| crystal | space group | method | stiffness matrix element C66 [GPa] |
|---|---|---|---|
| SrAuGa3 | I-4m2 | ML-r²SCAN | 26.8 |
| Co3GaAl2 | Pmmm | ML-r²SCAN | 147.1 |
| LaSbMnTiO6 | Pc | ML-r2SCAN+U | 50.0 |
| Ba2Bi2O5 | P1 | ML-r²SCAN | 20.9 |
| Ba3InSb3 | Pnma | ML-r2SCAN+rVV10 | 20.3 |
| Y4Al2As | C2/m | ML-r²SCAN | 47.9 |
| Ba4Zr3S10 | I4/mmm | ML-r2SCAN+rVV10 | 34.1 |
| Zr2Mo3Sr4 | P2_1/c | ML-r²SCAN | 17.3 |
| MnInLuO6 | P4_2nm | ML-r2SCAN+U | 149.6 |
| Ag12Sn4I21Cl7 | Cm | ML-r²SCAN | 4.7 |
| La5N4H | Immm | ML-r²SCAN | 56.9 |
| VCrAl | I4mm | ML-r²SCAN | 118.7 |